Surrogate-model predictions (not simulated directly)

* Mg2TeO (space group P3m1): ML-HSE06 hybrid DFT clamped-ion dielectric permittivity ε(∞) 4.69
* Nd2FeCuB4O11 (space group Cmce): ML-HSE06 hybrid DFT clamped-ion dielectric permittivity ε(∞) 3.72
* ordered MgZn2GeTe1.5Se2.5 (space group P31): ML-r2SCAN meta-GGA electronic contribution to the dielectric constant from r2SCAN 8.2
* RbAg2I3 (space group P21): ML-r2SCAN meta-GGA electronic contribution to the dielectric constant from r2SCAN 4.05
* zeolite Li-ABW (LiAlSiO4·H2O): ML-r2SCAN meta-GGA clamped-ion dielectric permittivity ε(∞) 2.31
* Zn2TaN3 (space group C2/m): ML-r2SCAN meta-GGA clamped-ion dielectric permittivity ε(∞) 8.6
* RbScO2 (space group C2/c): ML-r2SCAN meta-GGA electronic contribution to the dielectric constant from r2SCAN 2.99
* TiP2O7 (space group Pnnm): ML-r2SCAN meta-GGA electronic contribution to the dielectric constant from r2SCAN 3.31
* Mg3CdPd3O10 (space group Pmmn): ML-r2SCAN meta-GGA clamped-ion dielectric permittivity ε(∞) 6.27
* C4H10Bi (space group P21/c): ML-r2SCAN meta-GGA electronic contribution to the dielectric constant from r2SCAN 3.43
* HfOTe (space group P213): ML-HSE06, on the structure from r2SCAN+rVV10 ε_∞ (HSE06) 9.3
* Na3V5O14 (space group P-1): ML-r2SCAN meta-GGA clamped-ion dielectric permittivity ε(∞) 4.20
* Ta2CuAgHg4S8 (space group Fddd): ML-HSEsol clamped-ion dielectric permittivity ε(∞) 6.89
* ZrInSiIrSe4 (space group R-3): ML-r2SCAN+U and HSE06 clamped-ion dielectric permittivity ε(∞) 11.1
* LaYO2Te (space group I4mm): ML-r2SCAN meta-GGA electronic contribution to the dielectric constant from r2SCAN 6.36
* TbTlF4 (space group P3m1): ML-r2SCAN meta-GGA electronic contribution to the dielectric constant from r2SCAN 2.93
* Fr2AgInF6 (space group F-43m): ML-r2SCAN and HSE06 clamped-ion dielectric permittivity ε(∞) 2.42
* KSrF3 (space group Pm-3m): ML-r2SCAN meta-GGA clamped-ion dielectric permittivity ε(∞) 1.91
* Cu3Ga2IrO6 (space group P63/mcm): ML-r2SCAN meta-GGA clamped-ion dielectric permittivity ε(∞) 6.47
* BaLaMgRuO6 (space group Cm): ML-r2SCAN meta-GGA electronic contribution to the dielectric constant from r2SCAN 5.68
* AlTe (space group P63/mmc): ML-HSE06 hybrid DFT clamped-ion dielectric permittivity ε(∞) 7.03
* SrZn15SeS15 (space group P21): ML-r2SCAN meta-GGA clamped-ion dielectric permittivity ε(∞) 5.42
* ordered RuAs0.5P1.5 (space group R3): ML-r2SCAN meta-GGA clamped-ion dielectric permittivity ε(∞) 19.8
* Er2S3O12 (space group Ia-3d): ML-PBE0 clamped-ion dielectric permittivity ε(∞) 2.36
* CuFeCr4S8 (space group F-43m): ML-HSE06 hybrid DFT clamped-ion dielectric permittivity ε(∞) 10.3
* ScZn3AsSe6 (space group P21/m): ML-r2SCAN and r2SCAN+rVV10 clamped-ion dielectric permittivity ε(∞) 8.8
* Zn2GeSiN4 (space group I-4): ML-HSE06 hybrid DFT clamped-ion dielectric permittivity ε(∞) 4.90
* B2ZnTeO6 (space group Fm-3m): ML-HSE06 hybrid DFT clamped-ion dielectric permittivity ε(∞) 4.05
* Th5TlGe2Te3S8 (space group P21/m): ML-HSE06 hybrid DFT clamped-ion dielectric permittivity ε(∞) 8.4
* Re2SCl12 (space group P21/m): ML-r2SCAN and r2SCAN+rVV10 clamped-ion dielectric permittivity ε(∞) 3.92
* Cu2NiO2 (space group C2/c): ML-r2SCAN+U and PBEsol+U clamped-ion dielectric permittivity ε(∞) 8.9
* Mg3NiSi4P8 (space group C2): ML-r2SCAN meta-GGA clamped-ion dielectric permittivity ε(∞) 10.4